crystal  space group  functional  result
CuHf6O13  P-1  ML-DFT (r2SCAN)  hole mass 8.9 m_e
BaRuF<sub>6</sub>  R-3m, No. 166  ML-DFT (r2SCAN)  hole mass 23.4 m_e
Cs2ReOF5  I4mm  ML-r2SCAN+rVV10  hole mass 22.8 m_e
Rb2GeSbS4I  P21  ML-r2SCAN+rVV10  hole mass 2.26 m_e
Li4CrPaO6  C2  ML-r2SCAN+U  hole mass 11.6 m_e
ScTaPbO<sub>6</sub>  P4<sub>2</sub>nm, No. 102  ML-r2SCAN+U  hole mass 1.98 m_e
TiAl<sub>7</sub>Cu<sub>2</sub>S<sub>13</sub>  C2/m, No. 12  ML-r2SCAN+rVV10  hole mass 4.0 m_e
ZnNiMoO(VO<sub>4</sub>)<sub>2</sub>  Pnma, No. 62  ML-r2SCAN+U  hole mass 10.0 m_e
CsKS  P4/nmm, No. 129  ML-r2SCAN+rVV10  hole mass 2.62 m_e
K<sub>3</sub>MnCd<sub>3</sub>MoCl<sub>14</sub>  R-3m, No. 166  ML-r2SCAN+U+rVV10  hole mass 7.7 m_e
H<sub>30</sub>C<sub>22</sub>NClO<sub>12</sub>  P-1, No. 2  ML-r2SCAN+rVV10  hole mass 15.0 m_e
AlYTeO<sub>6</sub>  P-31c, No. 163  ML-DFT (r2SCAN)  hole mass 5.5 m_e
La<sub>2</sub>YScSe<sub>6</sub>  P2<sub>1</sub>/c, No. 14  ML-r2SCAN+rVV10, without spin-orbit coupling, averaged at 300 K, over all directions  direction-averaged hole mass 0.62 m_e
CuInO(AsO<sub>4</sub>)  P2<sub>1</sub>/c, No. 14  ML-DFT (r2SCAN)  hole mass 10.6 m_e
Rb<sub>2</sub>Ca<sub>4</sub>MgAs<sub>4</sub>  P2<sub>1</sub>/c, No. 14  ML-r2SCAN+rVV10  hole mass 2.88 m_e
Cs<sub>3</sub>Rb<sub>15</sub>N<sub>2</sub>O<sub>13</sub>  P2/m, No. 10  ML-r2SCAN+rVV10  hole mass 7.1 m_e
Li<sub>12</sub>H<sub>12</sub>F<sub>3</sub>KO<sub>3</sub>S  P1, No. 1  ML-r2SCAN+rVV10  hole mass 9.2 m_e
BaMnGe<sub>2</sub>S<sub>6</sub>  C2/c, No. 15  ML-DFT (r2SCAN)  hole mass 2.82 m_e
Ca<sub>14</sub>NiMnO<sub>16</sub>  Pmmm, No. 47  ML-r2SCAN+U  hole mass 7.8 m_e
Ba<sub>8</sub>Ti<sub>3</sub>Ta<sub>4</sub>O<sub>24</sub>  P-3m1, No. 164  ML-DFT (r2SCAN)  hole mass 3.07 m_e
Ba3Sr6Ge2PdS12  P-1  ML-DFT (r2SCAN)  hole mass 4.7 m_e
SrCuSiO4·H2O  P21/c  ML-DFT (r2SCAN)  hole mass 13.7 m_e
Cs<sub>4</sub>Sr<sub>3</sub>ReBr<sub>14</sub>  I-4m2, No. 119  ML-r2SCAN+rVV10  hole mass 9.1 m_e
C4H8Cl3PO  Cc  ML-r2SCAN+rVV10  hole mass 11.7 m_e